bilayer of TaNi₂S₂ | ML-r2SCAN+rVV10 (remark: this method failed a lab check) | work of separation W_sep: 0.379 J/m²
titanium(IV) nitride (Pnma, No. 62), (001) slab | ML-DFT (r2SCAN) | ionization potential: 5.87 eV
O1 P1 Tb1 Zn1 (R3̄m, No. 166) | ML-HSE06+D3 (remark: 4f levels left out) | estimated E_gap: 1.96 eV
interface of InAs₁₋ₓPₓ (x = 0.875) with GaSb (substrate: InAs(110)) | ML-HSE06 + spin-orbit coupling (remark: this method failed a lab check) | ΔEc (GaSb relative to InAs₀.₁₂₅P₀.₈₇₅): 0.71 eV